Surrogate-model predictions

P42/mnm IrO2(110) on I41/a BaAu2O4(101) by ML-r2SCAN+rVV10 (remark: this method failed a lab check: work of separation) → work of separation 1.56 J/m²
Y(0001)/TiO2(110) (rutile type) by ML-r2SCAN+rVV10 (remark: this method failed a lab check: a work of adhesion's change between two substrates) → work of separation 3.65 J/m²